## C2221 Y3TaO7(110) on F-43m GaSb(111)A
ML-r2SCAN+rVV10 with HSE06 band edges results
valence offset (film less substrate): -3.95 eV

## AlInAs2(112) [zincblende (110)] on a Sr3SiO5(110) substrate
ML-r2SCAN+rVV10 with HSE06 band edges results
valence offset (film less substrate): 1.37 eV

## R-3m Bi2Te2S(0001) on Pnma CaSc2O4(001)
ML-r2SCAN+rVV10 with HSE06 band edges results
valence offset (film less substrate): 1.39 eV

## BaB2Se6(001) on a CuInSe2(101) substrate
ML-r2SCAN+rVV10 with HSE06 band edges results
valence offset (film less substrate): -0.67 eV